| Compound | Symmetry | System | Theory | Remark | Result |
|---|---|---|---|---|---|
| monolayer WSi2N4 on TiS2 | - | - | ML-r2SCAN+rVV10 | - | unrelaxed W_sep 0.30 J/m^2 |
| C2FeNb2 | P2/m, no. 10 | (11-3) surface plane | ML-BEEF-vdW, on RPBE's structures | - | ΔE_CO* (BEEF-vdW) -1.71 eV |
| lanthanum scandate/Ba0.5Pb0.5Sn0.25Ti0.75O3 heterojunction grown on LaAl0.75Lu0.25O3(001) | - | - | an ML model of a dielectric-dependent hybrid with spin–orbit coupling | this method failed a lab check | conduction band offset of the second layer with respect to the first layer -2.82 eV |
| bilayer SrB2N2H10 | - | - | ML-r2SCAN+rVV10 | this method failed a lab check | interlayer separation energy 0.285 J/m^2 |
| manganese metal | P63/mmc, no. 194 | dilute-limit Rh incorporation | ML-DFT-r2SCAN | - | impurity solution energy relative to its pure element -0.94 eV |
| Fe4Ge | Fmmm, no. 69 | (113) surface plane | ML-DFT-r2SCAN | - | WF 4.59 eV |
| film of copper(II) sulfide (0001) on InGaAs2(001) [zincblende (100)] | - | - | ML-r2SCAN+rVV10 with HSE06 band edges | this method failed a lab check | ΦBn 0.07 eV |
| lanthanum monotelluride (100)/Fe3Al2Si4(021) | - | - | ML-r2SCAN+rVV10 | this method failed a lab check | work of interfacial separation 1.81 J/m^2 |